compound  space group  case  method  remark  result
amorphous B₂₈Zn₁₅.₁O₅₇  -  -  ML-r2SCAN+rVV10  a learned potential made the glass  ρ 3.25 g/cm^3
triclinic Cl6 F6 K1 Na1 Nb2  P-1  neutral point defect V_Cl, μ_Cl at the Cl-rich limit  ML-r2SCAN+rVV10  -  energy of formation 2.81 eV
amorphous YTaCoN (atomic ratio Y:Ta:Co:N = 38:25:16:21)  -  -  ML-r²SCAN  a learned potential made the glass; the modulus is about 15% above a fully relaxed glass's  Young's modulus 92 GPa
monoclinic Al1 F6 Li1 Pd1  C2/c  -  ML-r²SCAN  -  hole effective mass m_h* 17.0 m₀